Estimates from a network trained on simulations for real and hypothetical materials (not calculations):

When In7 Ni3 in Im-3m, #229 is calculated with ML-r²SCAN, the ω<sub>p</sub> is 4.5 eV.
We ran ML-r²SCAN on Ni7 Si3 Ta2 Ti4 in Imma, #74 and found that its ω<sub>p</sub> is 1.9 eV.
We ran ML-r²SCAN on La3RhCu2In3 in P-62m and found that its ω<sub>p</sub> is 3.1 eV.
When Ag4 Ba3 La1 Pt1 Sc1 Zr1 in P-3m1, #164 is calculated with ML-r²SCAN, the ω<sub>p</sub> is 2.6 eV.
When Au2 Cu2 Pt1 in Cmmm, #65 is calculated with ML-r²SCAN, the ω<sub>p</sub> is 6.8 eV.
When Au1 Sc1 Sr2 in P4/mmm, #123 is calculated with ML-r²SCAN, the ω<sub>p</sub> is 3.1 eV.
We ran ML-r²SCAN on Dy1 Hf2 Zn5 in Pbam, #55 and found that its ω<sub>p</sub> is 3.5 eV.
When Cd1 Pd1 Pr1 in P-62m, #189 is calculated with ML-r²SCAN, the ω<sub>p</sub> is 3.5 eV.
We ran ML-r²SCAN on SrIrSi in P63/mmc and found that its ω<sub>p</sub> is 5.2 eV.
We ran ML-r²SCAN on Bi2 Cu10 In1 in Fmmm, #69 and found that its ω<sub>p</sub> is 4.9 eV.
We ran ML-r²SCAN on H3 Ir1 Li2 in Immm, #71 and found that its ω<sub>p</sub> is 5.0 eV.
We ran ML-r²SCAN on Ag9 Ru1 Y2 in P-1, #2 and found that its ω<sub>p</sub> is 3.4 eV.
We ran ML-r²SCAN on Co5 Ga4 Ru5 W6 in F-43m, #216 and found that its ω<sub>p</sub> is 2.0 eV.
When Cr11 Ni1 Si7 Ti7 in Pnma, #62 is calculated with ML-r2SCAN, from the Fermi surface, the mean intraband plasma frequency is 1.6 eV.
We ran ML-r²SCAN on Ga5 Pd3 Pt2 Y11 in R3m, #160 and found that its ω<sub>p</sub> is 1.7 eV.
When Au20 Cu15 Ge6 Ni4 Zn10 in R-3m, #166 is calculated with ML-r²SCAN, the ω<sub>p</sub> is 5.1 eV.
When Co1 Sc4 Zn3 in Im-3m, #229 is calculated with ML-r²SCAN, the ω<sub>p</sub> is 3.8 eV.
We ran ML-r2SCAN+rVV10 on As5 P5 Sc4 Y6 in Cc, #9 and found that its ω<sub>p</sub> is 1.5 eV.
When CaMg4As3 in P4/mmm is calculated with ML-r²SCAN, the ω<sub>p</sub> is 2.1 eV.
When C10 Ge4 N3 in I4/mmm, #139 is calculated with ML-r²SCAN, the ω<sub>p</sub> is 3.7 eV.
When Ba8 Co1 O8 Rb4 in P6<sub>3</sub>/m, #176 is calculated with ML-r²SCAN, the ω<sub>p</sub> is 0.7 eV.
When Ti8Cu2TeSN4 in P6/mmm is calculated with ML-r²SCAN, the ω<sub>p</sub> is 2.5 eV.
When Ba2 O6 Os1 Pd1 in I4/m, #87 is calculated with ML-r²SCAN, the ω<sub>p</sub> is 1.7 eV.
When Ga4 Mg2 Ni1 Rh1 in P-42m, #111 is calculated with ML-r²SCAN, the ω<sub>p</sub> is 5.7 eV.